{"compound": "monoclinic Cl6 Mg1 Zn2", "space_group": "C2/c, no. 15", "method": "ML-r2SCAN+rVV10 shifted to the HSE06 gap", "refractive index at long wavelengths": 1.72}
{"compound": "trigonal Po2 Zr1", "space_group": "P-3m1, no. 164", "method": "ML-r2SCAN+rVV10", "zero point energy [meV/atom]": 18.7}
{"compound": "orthorhombic Al1 Fe1 O5 Ti1", "space_group": "Cmc2_1, no. 36", "method": "ML-r2SCAN+U", "lead of parallel spins over the best other order [meV per magnetic atom]": -75}
{"compound": "orthorhombic Mn2 Y2 Zn1", "space_group": "Immm, no. 71", "method": "ML-r²SCAN", "rms Fermi velocity [×10⁵ m/s]": 2.54}